Surrogate-model predictions

With surrogate r2SCAN+rVV10, we obtain for a cubic ZrN(100)/anti-Ruddlesden–Popper Ca4Bi2O(001) stack (remark: this method failed a lab check: work of separation) an interfacial work of separation of 0.89 J/m2.